Machine-learning estimates, not calculations

rutile GeO2, migration of the Se interstitial, +2 charge state by estimated HSE06 => migration barrier 1.22 eV
polar orthorhombic HfO2, migration of the Co interstitial, +2 charge state by estimated HSE06 => migration barrier 2.86 eV
ordered zincblende In0.5Ga0.5As, migration of the Ti interstitial, neutral by surrogate r2SCAN => migration barrier 0.84 eV
3C-SiC, migration of the Fe interstitial, +3 charge state by estimated r2SCAN => migration barrier 2.95 eV
rutile SnO2, migration of the As interstitial, -1 charge state by ML-r2SCAN => migration barrier 0.93 eV
HfSiO4 (space group I41/amd), Ru migration by the interstitial mechanism, zircon-type, charge +4 by ML-HSE06 => migration barrier 1.56 eV
AlN (aluminum nitride), migration of the Sr interstitial, +2 charge state by ML-estimated r2SCAN => migration barrier 1.07 eV
ZnSe (zinc selenide), Zn-vacancy-assisted migration of Zn-site Y, -1 charge state by ML-estimated r2SCAN => migration barrier 1.6 eV
bulk 2H-WSe2, migration of the Sn interstitial, neutral by ML-r2SCAN => migration barrier 1.25 eV
β-Ga2O3, migration of the Mo interstitial, +6 charge state by ML-predicted r2SCAN => migration barrier 2.03 eV
ZnO (zinc oxide), migration of the Co interstitial, +1 charge state by ML-r2SCAN => migration barrier 0.8 eV
bixbyite Sc2O3, O-vacancy-assisted migration of O-site I, +3 charge state by ML-predicted r2SCAN => migration barrier 2.68 eV
Si, migration of the Br interstitial, -1 charge state by estimated r2SCAN => migration barrier 1.07 eV
AlAs (aluminum arsenide), As-vacancy-assisted migration of As-site O, +2 charge state by ML-r2SCAN => migration barrier 2.81 eV
CoSi2 (space group Fm-3m), La migration by the vacancy mechanism, fluorite-type, on Si's site, paired with a vacancy of Si by ML-r2SCAN => migration barrier 2.5 eV
monoclinic ZrO2, migration of the Na interstitial, +1 charge state by surrogate r2SCAN => migration barrier 2.33 eV